| Compound | Space group | System | Method | Remark | Result |
|---|---|---|---|---|---|
| AgBa₂Zn | #65 | - | ML-r²SCAN | - | ħω_p (intraband, unscreened) 3.95 eV |
| LuCo₄Ge₆ | #121 | - | ML-r²SCAN | - | reflectance (λ = 550 nm) 50.4 % |
| Mn3PS4F3 | R3 | - | ML-r²SCAN | - | maximum longitudinal piezoelectric modulus e 0.40 C/m2 |
| Zr₂RhIr₃ | #166 | - | ML-r²SCAN | - | net magnetization 0.049 T |
| HfCuIrGa | F-43m | - | ML-r²SCAN | - | L* (CIELAB colour) 71.0 |
| Ba6Co2AgPt | R3 | - | ML-r²SCAN | - | Drude plasma energy (maximum over directions) 1.64 eV |
| Sr₆ScGa(BO₃)₆ | #148 | - | ML-r²SCAN | - | vibrational free energy at 100 K 87.9 meV/atom |
| Cu₆MoW₂Se₁₂ | #187 | T/K = 300 | ML-r²SCAN+rVV10 | - | lattice thermal conductivity κL for 100 nm grains 3.36 W/mK |
| Fm-3m KCl(100) on P-421m BaTe3(001) | - | - | ML-r²SCAN+rVV10 with HSE06 band edges | - | conduction-band edge of KCl above that of BaTe₃ 3.96 eV |
| SbS₂ | #12 | - | ML-r²SCAN shifted to the HSE06 gap | - | photovoltaic efficiency limit of a 0.5 μm film from direct optical transitions 21.7 % |
| Ra₂Gd₄HoNi₃O₁₃ | #71 | - | ML-r²SCAN+U | - | imaginary part of the interband dielectric function at 1.25 eV 1.54 |
| hexagonal Sr (101̄1) contact on cubic Li₂Te (111) | - | - | ML-r²SCAN+rVV10 with HSE06 band edges | this method failed a lab check | ΦBp 2.53 eV |
| SrPdAg₂Ge | #44 | - | ML-r²SCAN | - | first (lowest) plasmon energy 10.4 eV |
| Fr₃LaTm₂S₆ | #166 | - | ML-r²SCAN+rVV10 | - | vibrational free energy at 100 K 19.6 meV/atom |
| MnPtSi | #216 | - | ML-r²SCAN | - | modulus of the electron spin polarization P(EF) 39.0 % |
| Zr₈Pt₃Mg | #123 | - | ML-r²SCAN | - | Drude plasma energy (maximum over directions) 4.08 eV |
| Mn₂GeO₅ | #58 | - | ML-r²SCAN+U shifted to the HSE06 gap | - | birefringence in the long-wavelength limit 0.158 |
| Mg₈In₄Sb₃AsO₂₄ | #146 | - | ML-r²SCAN | - | maximum piezoelectric strain constant in shear 5.8 pC/N |
| LuRh₃B₂ | #191 | - | ML-r²SCAN | - | imaginary part of the interband dielectric function at 0.5 eV 41.2 |
| F-43m AlP(110) on Pnma Ca3SiO(100) | - | - | ML-r²SCAN+rVV10 | - | dipole potential step across the interface 2.49 eV |
| AgSb₃O₆ | #14 | - | ML-HSE | - | predicted Eg (direct) 3.03 eV |
| La₄RhMg₁₂ | #229 | - | ML-r²SCAN | - | imaginary part of the interband dielectric function at 2 eV 15.3 |
| ScNiAs | #216 | - | ML-r²SCAN | - | maximum thickness-mode electromechanical coupling coefficient k_t² 0.29 % |
| Pr₂Rh₃Sn₅ | #72 | - | ML-r²SCAN | probably metallic, and in good metals electrons carry most of the heat | minimum lattice thermal conductivity κ_min 0.589 W/mK |